crystal; symmetry; theory; remark; gap slope with pressure [meV/GPa]
CaB₉N; R-3m, No. 166; ML-r²SCAN; -; -8
VSbN₄; I4₁md, No. 109; ML-r2SCAN+U; -; -1
RbTb₂Ag₃S₅; Cmcm, No. 63; ML-r2SCAN+rVV10; 4f levels left out; 12
ZnGaON; Pca21; ML-r²SCAN; -; 22
Ba₂Ho₁₄Zr₃Hg₇S₃₆; Pnma, No. 62; ML-r²SCAN; 4f levels left out; -22
In₈Si₇SnS₂₄; Pmmm, No. 47; ML-r2SCAN+rVV10; -; -6
Hg₂BeSe₃; Cmc2₁, No. 36; ML-r2SCAN+rVV10; -; 43
C₈H₆ClP₃O; P-1, No. 2; ML-r2SCAN+rVV10; -; -115